ML-DFT (r2SCAN) predicts that Y2Sn5 (space group Cmmm) has a predicted band gap of 0.00 eV. ML-DD-RSH-CAM gives the point defect Ag(Zn) in monoclinic BaZnSi2O6 (space group C2/c) (remark: further charges may be stable) a transition level ε(0/-) measured from the VBM of 3.98 eV. ML-DFT (r2SCAN) predicts that tetragonal V2Ga2Sb (space group I4/mmm) has a r2SCAN plasma frequency of 2.97 eV. ML-r²SCAN+rVV10 predicts that non-crystalline Hf-Zr-Si-Al-O (cation ratio Hf:Zr:Si:Al = 49:24:15:12) (remark: a learned potential made the glass) has an energy of formation ΔEf of -3.53 eV per atom. ML-r²SCAN+U predicts that monoclinic NiP2O6 (space group C2/c) (300 K) has a lattice thermal conductivity without isotope scattering of 5.7 W/m·K. an ML model of the study of a defect (r²SCAN, against HSE06's band edges) predicts that the point defect Cd(Mg) in monoclinic MgGa2O4 (space group Cm) (remark: further charges may be stable) has an energy of formation of the defect with the Fermi energy at the gap centre, in the growth limit that favours it of 0.88 eV. ML-DFT (r2SCAN) predicts that rhombohedral Ba2IrGe (space group R3m) has a bulk modulus of 21.1 GPa. ML-r²SCAN+U predicts that a (100)-oriented orthorhombic NiMnO3 surface (space group Pnma) has a surface energy σ of 1.42 J m-2. ML-r²SCAN+rVV10 predicts that triclinic Rb4In2O5 (space group P-1) has a me* of 0.42 m_0. ML-DFT (r2SCAN) predicts that In9Ni2Ag12Pt12 (space group I4/mmm) has a plasma frequency ωp of 5.23 eV. ML-r²SCAN+rVV10 gives NaLiCdTe2 (space group P3m1) a me* of 0.156 m_0. ML-r²SCAN with HSE06 band edges predicts that the point defect V(O) in monoclinic Ba3Nb5O14N (space group P2) (at the allowed chemical potentials that minimize its formation energy) (remark: further charges may be stable) has a formation energy (EF = Eg/2) of -1.60 eV. ML-r²SCAN with HSE06's shift predicts that non-crystalline Sn-In-Mg-Al-O (cation ratio Sn:In:Mg:Al = 54:23:12:11) (remark: a learned potential made the glass; this method failed a lab check) has a predicted optical gap E_opt from Tauc extrapolation of 2.51 eV. ML-DFT (r2SCAN) gives hexagonal LuSrTl (space group P6_3/mmc) a modulus of rigidity (G) of 27.7 GPa. an ML model of a dielectric-dependent hybrid + SOC gives the β-AlGaO3/β-Ga2O3 heterojunction on β-Al1.5In0.5O3(010) (remark: this method failed a lab check) a band offset CBM(β-Ga2O3) − CBM(β-AlGaO3) of -1.10 eV. an ML model of a learned potential predicts that non-crystalline Al-Mg-Si-O (cation ratio Al:Mg:Si = 71:19:10) has a dens. of 2.82 g/cm³.